Output of a DFT surrogate for known or invented materials (not first-principles results):

We ran ML-hybrid DFT (HSE06) on Ca5(PO4)3Cl (space group P63/m) and found that its formation enthalpy is -3.03 eV per atom.

When the Pt3Sn(111)/matlockite-type BiOCl(001) interface is calculated with ML-r²SCAN+rVV10 (remark: this method failed a lab check), the work of interfacial separation per unit area is 0.39 J/m².

We ran ML-r²SCAN+rVV10 on amorphous Ge24Te69Se7 (remark: a learned potential made the glass) and found that its formation energy per atom is 0.05 eV per atom.

We ran ML-DFT (r2SCAN) on LiZnSb (space group Pnma) and found that its shear modulus of elasticity is 24.3 GPa.